Estimates for ideal, clean interfaces

molybdenum monocarbide (10-10) (P-6m2) deposited on lithium selenide (110) (Fm-3m)
functional: ML-r2SCAN+rVV10
remark: this method failed a lab check: work of separation
ideal work of separation: 0.73 J/m²

Cu2CdSiTe4(103) (I-42m) deposited on silver chloride (100) (Fm-3m)
functional: ML-r2SCAN+rVV10
ideal work of separation: 0.48 J/m²

gold(111) (Fm-3m) deposited on copper gallium diselenide (101) (I-42d)
functional: ML-r2SCAN+rVV10
remark: this method failed a lab check: work of separation
ideal work of separation: 1.04 J/m²

ZrRh3(110) (Pm-3m) deposited on lithium zinc phosphide (110) (F-43m)
functional: ML-r2SCAN+rVV10
remark: this method failed a lab check: work of separation
ideal work of separation: 3.09 J/m²

dimolybdenum boride (101) (I4/mcm) deposited on potassium sulfate (001) (Pnma)
functional: ML-r2SCAN+rVV10
remark: this method failed a lab check: work of separation
ideal work of separation: 0.73 J/m²

iridium monosilicide (101) (Pnma) deposited on zirconium nitride (100) (Fm-3m)
functional: ML-r2SCAN+rVV10
ideal work of separation: 2.54 J/m²

Fm-3m Cu(111) on Pm-3n Nb3Ge(111)
functional: ML-r2SCAN+rVV10
ideal work of separation: 3.43 J/m²

Pm-3n Nb3Ge(100) on Cmcm ZrSi(010)
functional: ML-r2SCAN+rVV10
ideal work of separation: 3.93 J/m²

strontium(111)–titanium disilicide (111) (C49 structure) interface
functional: ML-r2SCAN+rVV10
remark: this method has passed no lab check, and failed one on pairs that react
ideal work of separation: 1.73 J/m²

Pmmn Cu3Al(001) on P-31m CaSb2O6(10-12)
functional: ML-r2SCAN+rVV10
remark: this method failed a lab check: work of separation
ideal work of separation: 2.1 J/m²

YGa2(10-11) (P6/mmm) deposited on thulium oxyiodide (001) (P4/nmm)
functional: ML-r2SCAN+rVV10
remark: this method failed a lab check: work of separation
ideal work of separation: 0.47 J/m²

LaNi2(111) (Fd-3m) deposited on cobalt monosilicide (100) (P2_13)
functional: ML-r2SCAN+rVV10
ideal work of separation: 2.9 J/m²

ZrW2(110) (Fd-3m) deposited on diyttrium carbide (0001) (R-3m)
functional: ML-r2SCAN+rVV10
ideal work of separation: 2.75 J/m²

Pm-3m LuMg(111) on Fm-3m Ni(110)
functional: ML-r2SCAN+rVV10
ideal work of separation: 4.04 J/m²

AuSn(0001) (P6_3/mmc) deposited on SrAgP(10-12) (P6_3/mmc)
functional: ML-r2SCAN+rVV10
remark: this method failed a lab check: work of separation
ideal work of separation: 1.82 J/m²

Pbcn Mo2C(010) on Pmc21 ScAlN2(010) [wurtzite (10-10)]
functional: ML-r2SCAN+rVV10
remark: this method failed a lab check: work of separation
ideal work of separation: 2.82 J/m²

I4/mmm VNi3(001) on Cmc21 Bi2SiO5(100)
functional: ML-r2SCAN+rVV10
remark: this method failed a lab check: work of separation
ideal work of separation: 3.14 J/m²

TiRu(110) (Pm-3m) deposited on Ru2Si(100) (Pnma)
functional: ML-r2SCAN+rVV10
ideal work of separation: 4.94 J/m²

P63/mmc La(0001) on R-3c Ga2O3(0001)
functional: ML-r2SCAN+rVV10
remark: this method failed a lab check: work of separation
ideal work of separation: 2.47 J/m²

thorium mononitride (100) (Fm-3m) deposited on cesium fluoride (100) (Fm-3m)
functional: ML-r2SCAN+rVV10
remark: this method failed a lab check: work of separation
ideal work of separation: 0.68 J/m²

HfIr3(110) (Pm-3m) deposited on platinum silicide (101) (Pnma)
functional: ML-r2SCAN+rVV10
ideal work of separation: 4.49 J/m²

trimolybdenum silicide (111) (Pm-3n) deposited on Zr3Al3C5(0001) (P6_3/mmc)
functional: ML-r2SCAN+rVV10
ideal work of separation: 3.64 J/m²

digallium pentatelluride (100) (I4/m) deposited on indium monoselenide (0001) (R3m)
functional: ML-r2SCAN+rVV10
ideal work of separation: 0.19 J/m²

copper indium oxide (01-12) (R-3m) deposited on alumina(01-12) (R-3c)
functional: ML-r2SCAN+rVV10
ideal work of separation: 1.17 J/m²